Estimates for ideal, clean interfaces

Compound, Functional, Remark, Interface separation energy [J/m²]
P-4m2 InGaSb2(001) [zincblende (100)] on Pm-3m PbTiO3(100), ML-r²SCAN+rVV10, -, 0.8
hexagonal ZrB2 (11-20)/orthorhombic Sr2PdO3 (001), ML-r²SCAN+rVV10, this method failed a lab check: work of separation, 2
ZrSi2-type HfGe2 (010)/monoclinic TaAs2 (10-1), ML-r²SCAN+rVV10, -, 1.9
tetragonal Bi2O2Se (101)/trigonal CuScS2 (11-20), ML-r²SCAN+rVV10, -, 0.9
cubic HoTl (110)/orthorhombic Si2N2O (110), ML-r²SCAN+rVV10, this method failed a lab check: work of separation, 2.3
matlockite-type PbBrF (001)/tetragonal BaCu2O2 (001), ML-r²SCAN+rVV10, -, 0.5
cubic V3Sn (100)/cubic TmMg (110), ML-r²SCAN+rVV10, -, 2.8
rhombohedral KPrO2 (10-14)/cubic ScNiBi (110), ML-r²SCAN+rVV10, -, 0.8
trigonal ZrSe2 (0001)/rhombohedral RbNdSe2 (10-11), ML-r²SCAN+rVV10, -, 0.2
Pm-3m BaNbO3(111) on Pm-3m LaB6(111), ML-r²SCAN+rVV10, -, 2.7
tetragonal Ta2Si (112)/cubic RuAl (100), ML-r²SCAN+rVV10, -, 6.2
fcc Al (100)/CsCl-type TbZn (100), ML-r²SCAN+rVV10, -, 2.5
P63/mmc ZrNi3(0001) on P-3m1 PtTe2(0001), ML-r²SCAN+rVV10, -, 2
Pnma NiGe(101) on P6/mmm YB2(10-10), ML-r²SCAN+rVV10, -, 4.1
hexagonal Dy (10-11)/orthorhombic Cu3Sn (021), ML-r²SCAN+rVV10, -, 2.6
cubic ErSb (100)/fcc Ni (100), ML-r²SCAN+rVV10, -, 2.6